Within ML-r2SCAN, Sc$_{2}$WC$_{2}$N (space group P-3m1, trigonal) is found to have a modulus of rigidity (G) of 186 GPa.